Machine-learning estimates, not calculations

zinc-blende GaAs in F-43m, complex of Zn substituting for Ga and interstitial Cr by ML-predicted HSE06 -> binding energy (positive if they attract) (Zn_Ga(-1) + Cr_i(+1) → Zn_Ga–Cr_i(0)) 0.51 eV
rhombohedral perovskite lanthanum aluminate, pair made of a substitutional Hf impurity at the Al site and vanadium in an interstitial position by surrogate HSE -> Eb ((Hf_Al–vanadiumᵢ)⁺¹ formed from Hf_Al⁺¹ + vanadiumᵢ⁰, isolated defects minus complex) 0.39 eV
monoclinic ZrO2 in P21/c, W substituting for Zr directly beside Te at a site normally held by O by ML-estimated HSE06 (remark: shallow levels aren't counted) -> energy of the +6/+4 transition above the valence band top 0.79 eV
α-Al2O3 in R-3c, first-neighbour pair formed by Se at a site normally held by O and substitutional Sc on the Al site by estimated HSE06 (remark: shallow levels aren't counted) -> transition level above valence band (+1/0) 2.07 eV
quartz (SiO2) in P3221, Hf on Si's site next to interstitial Be by ML-predicted HSE06 -> energy lowering upon pairing, Hf_Si(0) + Be_i(0) → Hf_Si–Be_i(0) 0.61 eV
β-Ga2O3 in C2/m, nearest-neighbour pair of substitutional Mo on the Ga site and a single Ga vacancy by surrogate HSE06 (remark: shallow levels aren't counted) -> thermodynamic -1/-2 level above the valence band 2.91 eV
crystalline InGaZnO4, with Ga and Zn ordered in rows, Li at a site normally held by Ga immediately neighbouring the B_Zn substitutional defect by ML-estimated HSE06 -> binding energy for E_F pinned at the valence band's top 0.38 eV
h-BN in P63/mmc, C_B-Ta_B complex by estimated HSE06 -> binding energy (positive if they attract) (C_B(0) + Ta_B(-1) → C_B–Ta_B(-1)) 1.49 eV
carbon (C) in Fd-3m, no. 227, interstitial C next to interstitial vanadium by estimated HSE06 hybrid DFT -> pairing energy (positive = bound) for Fermi level at the valence band maximum 2.19 eV
HfSiO4 in I41/amd, complex of Ga in place of one Si atom and a vacant Si site by ML-estimated HSE06 -> association energy for Ga_Si(-1) + v_Si(-1) → Ga_Si–v_Si(-2) -0.13 eV
monoclinic HfO2, one Sc atom in place of a host Hf atom and Ta at a site normally held by Hf side by side by ML-estimated HSE06 -> binding energy (positive if they attract) (Sc_Hf(-1) + Ta_Hf(-1) → Sc_Hf–Ta_Hf(-2)) -0.15 eV
anatase TiO2, N substituting for O with a single Sc atom replacing Ti as its nearest neighbour by ML-predicted HSE06 -> neutral complex dissociation energy 1.19 eV
β-Si3N4, complex of phosphorus at a silicon site and sulfur substituting for nitrogen by surrogate HSE06 -> binding energy of the neutral pair 3.66 eV
Y3Al5O12 in Ia-3d, +1 state of Ga in interstitial configuration, garnet by surrogate r2SCAN -> energy barrier for diffusion (excluding formation) 0.73 eV
CaF2 in Fm-3m, Sn_Ca-V_Ca pair in charge state 0, fluorite-type by surrogate r2SCAN -> kinetic barrier to long-range diffusion 2.53 eV
4H-SiC in P63mc, 1NN complex of S occupying one Si site with the Ga-on-Si substitution by surrogate HSE06 -> binding energy of the complex formed via Ga_Si(-1) + S_Si(+2) → Ga_Si–S_Si(+1) 1.04 eV
orthorhombic Si2N2O, Be atom occupying a Si site next to S on the O site by ML-HSE06 (remark: shallow levels aren't counted) -> transition level above valence band (+3/+2) 0.49 eV
wurtzite GaN, Al on Ga's site next to Y on Ga's site by estimated HSE06 -> binding energy (Fermi level at the conduction band's bottom) 0.03 eV
ZnTe, Mo atom at an interstitial site with charge +1, zinc-blende by ML-HSE06 -> migration barrier 1.05 eV
cubic Y2O3 in Ia-3, B_Y-Zn_Y complex by estimated HSE06 -> binding energy (attraction positive) for B_Y(0) + Zn_Y(-1) → B_Y–Zn_Y(-1) 0.49 eV
ceria (CeO2) in Fm-3m, nearest-neighbor pair of a fluorine interstitial and a Sn_Ce substitution by ML-predicted HSE06 -> binding energy (positive if they attract) (between neutral defects) 0.41 eV
zinc-blende GaSb, C interstitial as a nearest neighbour of one Cr atom in an interstitial position by ML-HSE06 -> complex binding energy, C_i(0) + Cr_i(+2) → C_i–Cr_i(+2) 0.87 eV
tetragonal SrTiO3, sodium replacing a strontium atom beside chlorine replacing an oxygen atom by ML-HSE06 -> binding energy of the pair in charge state 0 0.13 eV
ZnSe in F-43m, Fe migration by the vacancy mechanism, zinc-blende, on Zn's site, paired with a vacancy of Zn, charge -3 by ML-predicted HSE06 -> diffusion barrier 1.31 eV
bixbyite In2O3, Sc_In-Zn_In complex by estimated HSE06 -> binding energy (attraction positive) for Sc_In(0) + Zn_In(-1) → Sc_In–Zn_In(-1) 0.06 eV
wurtzite AlN, Mn on Al's site next to interstitial Fe by ML-HSE06 -> energy released by the reaction Mn_Al(-1) + Fe_i(+1) → Mn_Al–Fe_i(0) 1.28 eV
diamond cubic Si, vanadium interstitial paired with the cobalt interstitial by ML-predicted HSE06 -> association energy (Co$_{\mathrm{i}}^{0}$ + vanadium$_{\mathrm{i}}^{0}$ -> (Co$_{\mathrm{i}}$–vanadium$_{\mathrm{i}}$)$^{0}$, positive means attraction) 0.93 eV
zinc-blende GaP, nearest-neighbour pair of the Zn-on-Ga substitution and one Zn atom in place of a host Ga atom by ML-estimated HSE06 -> binding energy (positive if they attract) (Zn_Ga(-1) + Zn_Ga(-1) → Zn_Ga–Zn_Ga(-2)) -0.35 eV
HfZrO4 in Pc, Ga occupying one Hf site with the K interstitial as its nearest neighbour, an ordered alloy by ML-HSE06 (remark: shallow levels aren't counted) -> location of ε(0/-2) above the valence band edge 5.05 eV
rutile SnO2, C interstitial [-2] by ML-estimated HSE06 -> kinetic barrier to long-range diffusion 1.55 eV
zinc-blende ZnS, interstitial Bi in charge state -1 by ML-estimated r2SCAN -> migration enthalpy 0.9 eV
zinc-blende InP in F-43m, nearest-neighbour configuration of the Sn_In substitutional defect and substitutional As on the In site by ML-HSE06 (remark: shallow levels aren't counted) -> transition level above valence band (+2/+1) 0.54 eV